ML estimates for known or invented materials:

HgSb<sub>2</sub>S<sub>4</sub> (Pc) by ML-HSE06 hybrid DFT → estimated band gap 2.08 eV
Pd<sub>8</sub>Ir<sub>7</sub>FeLa<sub>16</sub> (P-3m1) by ML-r2SCAN meta-GGA → estimated band gap 0.00 eV
amorphous Mo57Nb33Si10 oxide by ML-r2SCAN meta-GGA (remark: a learned potential made the glass) → static dielectric constant 14.4
FeNi<sub>3</sub>(110) (Pm-3m) with a lead(100) (Fm-3m) overlayer, fit 2 by ML-r²SCAN+rVV10 (remark: this method failed a lab check) → work of separation 2.61 J/m²
GdSm<sub>2</sub>SeS<sub>2</sub>Br<sub>3</sub> (P-1) by ML-r2SCAN meta-GGA → bulk modulus 25.9 GPa
Tm<sub>2</sub>Y<sub>7</sub>K<sub>7</sub>Te<sub>17</sub> (P6<sub>3</sub>/mmc), neutral vacancy on the Te sublattice, Te-rich conditions by ML-r²SCAN+rVV10 → defect formation energy 4.09 eV
barium zinc oxysulfide (010) (Cmcm)/silicon(110) (Fd-3m) junction, fit 3 by ML-r²SCAN+rVV10 with HSE06 band edges → valence offset (film less substrate) -2.10 eV
Al<sub>2</sub>SiSeS<sub>4</sub> (Imm2), temperature: 300 by ML-r2SCAN meta-GGA → mean lattice thermal conductivity with one isotope of each element at 300 K by the Boltzmann equation in r2SCAN 13.9 W/(m K)
amorphous SiO<sub>2</sub>/HfO<sub>2</sub> with a dipole layer of Zr oxide (10.9×10¹⁴ cations/cm²) by ML-r2SCAN meta-GGA (remark: a learned potential made the glass; this method failed a lab check; the HfO2 is largely crystalline) → threshold shift -0.091 V
Sc2(CN2)3 (R-3c), Ti on Sc's site by ML-r²SCAN with HSE06 band edges (remark: further charges may be stable) → transition level above valence band (+1/0) 2.80 eV
AuGaRh<sub>4</sub>Ni<sub>2</sub> (P4/mmm) by ML-r2SCAN meta-GGA → plasma frequency 4.84 eV
Nb4N5 on AlGaAs2(001) by ML-r2SCAN meta-GGA → interface energy 1.41 J/m²
β-Al<sub>0.25</sub>In<sub>0.25</sub>Ga<sub>1.5</sub>O<sub>3</sub>/β-Ga<sub>1.5</sub>Al<sub>0.5</sub>O<sub>3</sub> heterojunction, pseudomorphic on β-Al<sub>1.5</sub>In<sub>0.25</sub>Ga<sub>0.25</sub>O<sub>3</sub>(010) by an ML model of a dielectric-dependent hybrid+SOC (remark: this method failed a lab check) → hole barrier from the first layer into the second -0.01 eV
monolayer BiOBr on Y(0001) by ML-r²SCAN+rVV10 with HSE06 band edges (remark: this method failed a lab check) → electron barrier -0.71 eV
Al<sub>3</sub>TbN<sub>4</sub> (Cm), neutral vacancy on the Tb sublattice, Tb-rich conditions by ML-r2SCAN meta-GGA → defect formation energy 6.51 eV
a-Si–As–Se–S (6 at.% Si, 53 at.% As, 22 at.% Se and 19 at.% S) by ML-HSE06 hybrid DFT (remark: a learned potential made the glass) → estimated gap without tail states 2.15 eV
Cs<sub>2</sub>CuS<sub>2</sub>O<sub>8</sub> (P-1) by ML-r2SCAN meta-GGA → mean electron mass 29 m_e
crystalline MoTaN<sub>2</sub> gate electrode on amorphous alumina by ML-r2SCAN meta-GGA (remark: a learned potential made the glass; this method failed a lab check) → effective work function 4.86 eV
LaAs (F-43m), (1 1 0) surface plane by ML-r2SCAN meta-GGA → adsorption energy of HCOO by r2SCAN -2.25 eV
a-Hf-Si-O-N (cation ratio Hf:Si = 68:32, N/(N+O) = 0.5) by ML-r2SCAN meta-GGA (remark: a learned potential made the glass) → static dielectric constant 18.1
I41/amd TiO2(101) on Fm-3m TaN(100), fit 2 by ML-r²SCAN+rVV10 (remark: this method failed a lab check) → work of separation 1.77 J/m²
La3GaPt2O10 (P21/c), (100) surface, from the bulk band edges by ML-r2SCAN meta-GGA → ionization energy 4.31 eV
gallium nitride (10-10) contacted by Rh<sub>2</sub>Sn by ML-r²SCAN with HSE06 band edges (remark: this method failed a lab check) → electron barrier 1.51 eV
Fe<sub>12</sub>Li<sub>4</sub>S<sub>5</sub>O<sub>15</sub> (P6<sub>3</sub>mc) by ML-r2SCAN meta-GGA → energy of formation -1.50 eV/atom